crystal	space group	functional	result
Mn2MoO13Zn6	#143	ML-r2SCAN+U and HSE06	below-bandgap Fresnel reflectance 0.148
Mg2Nb2W3	#166	ML-r2SCAN meta-GGA	width of the energy range where the principal components of Re ε differ in sign 0.000 eV
YScSn	Immm	ML-r2SCAN meta-GGA	maximum phonon gap width Δω_max 2 cm^-1
Cu14Sb15Sc3Sn7	#194	ML-r2SCAN meta-GGA	optical reflectivity R at 633 nm 64.6 %
Ba7O21Ta4Th2	#166	ML-r2SCAN meta-GGA	elastic constant C33 191 GPa
BiNiY	#216	ML-r2SCAN meta-GGA	maximum longitudinal piezoelectric coefficient d_33* 2.6 pC/N
Ca3Fe2Ir2MgPt16	#7	ML-r2SCAN meta-GGA	cohesive energy E_c including the spin-orbit interaction 5.20 eV per atom
Cu3Ni4O12Zr	#204	ML-r2SCAN meta-GGA	mean-field critical temperature 692 K
In6Ir4Ni4Pt6Si5	#164	ML-r2SCAN meta-GGA	imaginary part of the dielectric constant at a wavelength of 633 nm 17.4
As4Cd2Ge	#62	ML-r2SCAN+rVV10	electron density-of-states effective mass 0.31 m_e
Cl12O3STi4	#136	ML-r2SCAN+rVV10 shifted to the HSE06 gap	photon energy at which the direct absorption coefficient reaches 1 μm⁻¹ 2.47 eV
CoPd3V2	#65	ML-r2SCAN meta-GGA	elastic constant C13 130 GPa
Br6InKPb2	#146	ML-r2SCAN+rVV10 shifted to the HSE06 gap	direct-transition absorption coefficient α(589 nm) 0.0 per μm
Mg3Mn6Al2As9Rh3	C2/m	ML-DFT-LDA	magnitude of the spin polarization at the Fermi level 1.3 %
Cs2P2S6	#2	ML-r2SCAN+rVV10	energy difference between the first and second conduction bands 0.27 eV
Ag2ZnGeSe4	Pmn21	ML-r2SCAN meta-GGA	mean longitudinal optical phonon energy 22.4 meV